{"formula": "Ca-W-Ir compound CaW3Ir2", "sg": "R-3", "case": "(10-11) facet", "xc": "ML-r2SCAN", "work function Φ [eV]": 3.22}